Machine-learning estimates, not calculations

formula	theory	remark	W_sep [J/m^2]
R3̄m RbTbS₂ (101̄4) grown on R3̄m RbTmO₂ (101̄4)	ML-estimated r2SCAN+rVV10	-	0.68
C2/m Ga₂O₃ (100) grown on Fm3̄m ThO₂ (110)	ML-estimated r2SCAN+rVV10	-	1.21
Im3̄m Na (110) grown on P6₂22 NbGe₂ (101̄0)	ML-estimated r2SCAN+rVV10	-	1.33
Fd3̄m ScNi₂ (111) grown on Fd3̄m LaMg₂ (111)	ML-estimated r2SCAN+rVV10	-	3
P4/nmm InBi (102) grown on P6₃/mmc MoS₂ (0001)	ML-estimated r2SCAN+rVV10	this method failed a lab check: work of separation	0.27
Pm3̄m TmMg (100) grown on P4mm BaTiO₃ (100)	ML-estimated r2SCAN+rVV10	this method failed a lab check: work of separation	3.21
Fm3̄m Cu (100) grown on Pm3̄m TbZn (100)	ML-estimated r2SCAN+rVV10	-	3.34
Pnma LaAsTe (001) grown on Pnma BiCuS₂ (001)	ML-estimated r2SCAN+rVV10	-	0.68
I4/mmm TaNi₂ (110) grown on Fd3̄m LiGa (111)	ML-estimated r2SCAN+rVV10	-	2.46
P63/mmc Dy(0001) on R-3m SmSI(0001)	ML-estimated r2SCAN+rVV10	this method failed a lab check: work of separation	0.87
Fd3̄m LaRu₂ (100) grown on I4/mmm HfH₂ (101)	ML-estimated r2SCAN+rVV10	-	2.71
interface between Cu (111) and ZrSi (111)	ML-estimated r2SCAN+rVV10	this method has passed no lab check, and failed one on pairs that react	2.83
In(101) on ZrSi(111) (FeB structure)	ML-estimated r2SCAN+rVV10	this method has passed no lab check, and failed one on pairs that react	1.64
P6₃/mmc Ru (101̄1) grown on I4/mmm NbPd₃ (001)	ML-estimated r2SCAN+rVV10	-	5.7
Im3̄m V (110) grown on R3̄m MoB₂ (101̄4)	ML-estimated r2SCAN+rVV10	-	5.17
Fm-3m Ni(100) on I4/mmm TiGa3(112)	ML-estimated r2SCAN+rVV10	-	4